Li2ZnSnS4 [I-42m]; ML-DFT-r2SCAN; electronic part of the relative permittivity at the r²SCAN level 4.80
K3YSb2Se6 [P2221]; ML-DFT-r2SCAN; electronic part of the relative permittivity at the r²SCAN level 6.74
Sr2AlSbO6 [Fm-3m]; ML-DFT-HSE06; high-frequency dielectric constant ε∞ 3.56
MgCdFe6Te4O19 [P2]; ML-HSE06, on the structure from r2SCAN+U; high-frequency dielectric constant ε∞ 4.69
mullite-type BiMn2O5; ML-DFT-HSE06; high-frequency dielectric constant ε∞ 6.45
AsN3 [Cm]; ML-r2SCAN and r2SCAN+rVV10; high-frequency dielectric constant ε∞ 3.96
Cu2TiO5 [C2]; ML-DFT-HSE06; high-frequency dielectric constant ε∞ 8.1
ScVSbF6 [P3]; ML-r2SCAN+U+rVV10 and HSE06; high-frequency dielectric constant ε∞ 2.99